Properties predicted by machine learning (not calculations)

## BaCr₂TiO₆ in Cmcm, orthorhombic
ML-r²SCAN+U results
remark: without LO-TO splitting
highest-frequency Γ mode without LO–TO splitting: 790 1/cm

## BaMg in Cmcm, orthorhombic, (150)-oriented surface
ML-DFT-r2SCAN results
vacuum work function: 2.49 eV

## a-Sc₂₂.₄Al₁₉.₉O₄₆.₂N₁₁.₅
ML-r²SCAN+rVV10 results
remark: a learned potential made the glass
dens.: 3.49 g/cm^3

## Ca2TiO4 in Pnma, Ca and Ti on each other's sites, charge: 0
ML-DFT-r2SCAN results
antisite pair formation energy (nearby sites): 3.02 eV

## Pb₂HfZrO₆ in R3, rhombohedral, (011̄2)-oriented surface
ML-DFT-r2SCAN results
E_surf: 0.99 J m-2

## Si₀.₅₃₁₂₅Ge₀.₄₀₆₂₅Sn₀.₀₆₂₅/Si₀.₀₉₃₇₅Ge₀.₈₁₂₅Sn₀.₀₉₃₇₅ grown on Si₀.₇₅Ge₀.₂₅(001)
ML-HSE06 + SOC results
remark: this method failed a lab check
ΔE_v (first layer relative to the second layer): -0.52 eV

## PbF₂(111)/PrOI(001) heterojunction
ML-r²SCAN+rVV10 with HSE06 band edges results
remark: 4f levels left out
ΔE_v (film relative to the substrate): -0.61 eV

## ScAl₃(110) deposited on BaSnF₆(101̄0)
ML-r²SCAN+rVV10 with HSE06 band edges results
remark: this method failed a lab check
n-type barrier height: 0.61 eV

## a-Ni-K-N-Mo (14 at.% K, 10 at.% N and 2 at.% Mo, balance Ni)
ML-DFT-r2SCAN results
remark: a learned potential made the glass
E_form: 0.16 eV/atom

## FeVF₇ in Imma, orthorhombic, (121)-oriented surface, from the bulk band edges
ML-DFT-HSE06 results
E_vac − E_VBM: 9.98 eV

## OsO₂ in P4₂/mnm, tetragonal
ML-PBEsol + SOC results
bulk resistivity at room temperature: 15.0 μΩ·cm

## Mg(0001) on CaCO3(10−14) (calcite structure)
ML-r²SCAN+rVV10 results
remark: this method failed a lab check
work of separation (WoS): 0.42 J m-2

## AlSb₀.₈₁₂₅As₀.₁₈₇₅/Al₀.₅Ga₀.₅As₀.₃₁₂₅Sb₀.₆₈₇₅ grown on GaSb(110)
ML-HSE06 + SOC results
remark: this method failed a lab check
ΔE_c (second layer relative to the first layer): -0.35 eV

## amorphous zinc aluminum titanium magnesium oxide (Zn₀.₆₅Al₀.₂₃Ti₀.₀₈Mg₀.₀₄O₁.₁₉₅)
ML-DFT-r2SCAN results
remark: a learned potential made the glass
static k value: 12.2

## CuAu(101) deposited on Mg₂Ge(111)
ML-r²SCAN+rVV10 with HSE06 band edges results
remark: this method failed a lab check
n-type barrier height: 0.10 eV

## Ag₂CdGeTe₃Se in P1, triclinic
ML-DFT-r2SCAN results
remark: without LO-TO splitting
highest-frequency Γ mode without LO–TO splitting: 240 1/cm